Estimates for ideal, clean interfaces

With ML-estimated r2SCAN+rVV10, we obtain for Im-3m Ta(110) on P6/mmm LaGa2(10-11) a work of separation of 2.9 J/m².
With ML-estimated r2SCAN+rVV10, we obtain for the Cu3Au-type NbIr3(100)/hexagonal MoP(0001) interface a work of separation of 6.1 J/m².
Calculations on the orthorhombic PtSi(101)/trigonal Ge2Sb2Te5(0001) interface with ML-estimated r2SCAN+rVV10 (remark: this method failed a lab check: work of separation) yield a work of separation of 0.9 J/m².
With ML-estimated r2SCAN+rVV10, we obtain for the cubic ZrIr3(100)/cubic Fe(110) interface a work of separation of 5.1 J/m².
Calculations on the hexagonal Hf5Si3(0001)/rhombohedral TlBiTe2(0001) interface with ML-estimated r2SCAN+rVV10 (remark: this method failed a lab check: work of separation) yield a work of separation of 1.5 J/m².
Calculations on the cubic InSb(100)/trirutile ZnSb2O6(100) interface with ML-estimated r2SCAN+rVV10 yield a work of separation of 0.8 J/m².
With ML-estimated r2SCAN+rVV10, we obtain for P4/mmm NbIr(110) on Pnma Ru2Si(100) a work of separation of 5.8 J/m².
Calculations on the cubic LiBr(100)/defect chalcopyrite ZnAl2Se4(100) interface with ML-estimated r2SCAN+rVV10 yield a work of separation of 0.2 J/m².
With ML-estimated r2SCAN+rVV10, we obtain for the face-centered cubic Rh(111)/hexagonal Re(10-11) interface a work of separation of 5.7 J/m².
Calculations on Cu3Au(111) on MgF2(100) (rutile structure) with ML-estimated r2SCAN+rVV10 (remark: this method failed a lab check: a work of adhesion's change between two substrates) yield a work of separation of 0.4 J/m².
With ML-estimated r2SCAN+rVV10, we obtain for the monoclinic CuAl(11-2)/γ-Ni(111) interface a work of separation of 3.8 J/m².
With ML-estimated r2SCAN+rVV10, we obtain for the rhombohedral Ni3C(01-12)/monoclinic Gd3BiO3(001) interface (remark: this method failed a lab check: work of separation) a work of separation of 2 J/m².